These calculated values have been blurred a little, so none is exact

| crystal | space group | system | theory | result |
|---|---|---|---|---|
| WSe2 | P63/mmc | C interstitial carrying total charge 0, bulk 2H | approximate r2SCAN | migration barrier (within the (0 0 1) plane) 1.81 eV |
| TaN | P-6m2 | C_N–V_N complex, WC-type | approximate r2SCAN | activation energy for migration (within the (0 0 1) plane) 4.58 eV |